interface between TiAl(101) and Ni₂Si(100) by ML-r2SCAN+rVV10 (remark: this method failed a lab check) => work of separation (WoS) 3.87 J/m2
amorphous SiO₂/HfO₂ gate stack with 75% Be–25% Ba oxide dipole layer by ML-DFT-r2SCAN (remark: a learned potential made the glass; this method failed a lab check; the HfO2 is largely crystalline) => ΔVth -0.417 V